Machine-learning estimates, not calculations

## BaMg2As2 (0001) (P-3m1)/AlP (100) (F-43m) interface
ML-predicted r²SCAN+rVV10 results
work of separation: 1.36 J/m²

## Nb5N6 (10-10) (P63/mcm)/Nb2Se3 (10-1) (P21/m) interface
ML-predicted r²SCAN+rVV10 results
work of separation: 1.63 J/m²

## Zr (10-10) (P63/mmc)/ScGe (111) (Cmcm) interface
ML-predicted r²SCAN+rVV10 results
work of separation: 2.92 J/m²

## Im-3m V(100) on Pm-3m LaAlO3(110)
ML-predicted r²SCAN+rVV10 results
remark: this method failed a lab check: work of separation
work of separation: 1.97 J/m²

## 4H SiC (11-20)/Cr2O3 (01-12) (R-3c) interface
ML-predicted r²SCAN+rVV10 results
work of separation: 3.68 J/m²

## Ta2Ni (211) (I4/mcm)/NbN (100) (Fm-3m) interface
ML-predicted r²SCAN+rVV10 results
work of separation: 3.39 J/m²

## P63/mmc Ta4AlC3(0001) on P63/mcm Hf5Ge3(10-10)
ML-predicted r²SCAN+rVV10 results
work of separation: 4.32 J/m²

## Co (10-11) (P63/mmc)/TiTc (110) (Pm-3m) interface
ML-predicted r²SCAN+rVV10 results
work of separation: 4.88 J/m²

## Ba3SnO (110) (Pm-3m)/AlAs (100) (F-43m) interface
ML-predicted r²SCAN+rVV10 results
remark: this method failed a lab check: work of separation
work of separation: 1.29 J/m²

## Ir(001) on TiSi2(010) (C49 structure)
ML-predicted r²SCAN+rVV10 results
remark: this method has passed no lab check, and failed one on pairs that react
work of separation: 5.18 J/m²

## PtIn2 (111) (Fm-3m)/Ca2AsI (0001) (R-3m) interface
ML-predicted r²SCAN+rVV10 results
remark: this method failed a lab check: work of separation
work of separation: 0.31 J/m²

## Zr3AlN (021) (Cmcm)/K2PtCl4 (001) (P4/mmm) interface
ML-predicted r²SCAN+rVV10 results
remark: this method failed a lab check: work of separation
work of separation: 1.43 J/m²

## Nb3Al2C (110) (P4132)/YH2 (110) (Fm-3m) interface
ML-predicted r²SCAN+rVV10 results
work of separation: 2.43 J/m²

## P4/mmm FePt(100) on P31c Si3N4(10-10)
ML-predicted r²SCAN+rVV10 results
remark: this method failed a lab check: work of separation
work of separation: 2.66 J/m²

## Bi2Al4O9 (010) (Pbam)/YNiSb (110) (F-43m) interface
ML-predicted r²SCAN+rVV10 results
work of separation: 0.87 J/m²

## WP2 (021) (Cmc21)/Ta3B2 (110) (P4/mbm) interface
ML-predicted r²SCAN+rVV10 results
work of separation: 4.05 J/m²

## MoC (11-20) (P-6m2)/K (111) (Im-3m) interface
ML-predicted r²SCAN+rVV10 results
work of separation: 1.12 J/m²

## Ru (0001) (P63/mmc)/Te2O5 (100) (P21) interface
ML-predicted r²SCAN+rVV10 results
remark: this method failed a lab check: work of separation
work of separation: 2.48 J/m²

## P4/mbm V3B2(100) on Pm-3m YbIn(100)
ML-predicted r²SCAN+rVV10 results
work of separation: 3.27 J/m²

## Pm-3m NdHg(110) on Fd-3m LiGa(111)
ML-predicted r²SCAN+rVV10 results
work of separation: 1.41 J/m²

## Zr3Ge (100) (P42/n)/Zr (0001) (P63/mmc) interface
ML-predicted r²SCAN+rVV10 results
work of separation: 3.34 J/m²

## NiSi2 (110) (Fm-3m)/InTaO4 (110) (P2/c) interface
ML-predicted r²SCAN+rVV10 results
remark: this method failed a lab check: work of separation
work of separation: 1.37 J/m²

## Mg (0001)/Mo2N (001) (anti-anatase structure)
ML-predicted r²SCAN+rVV10 results
remark: this method has passed no lab check, and failed one on pairs that react
work of separation: 2.43 J/m²

## PdSi (101) (Pnma)/Sr4P2O (001) (I4/mmm) interface
ML-predicted r²SCAN+rVV10 results
remark: this method failed a lab check: work of separation
work of separation: 1.27 J/m²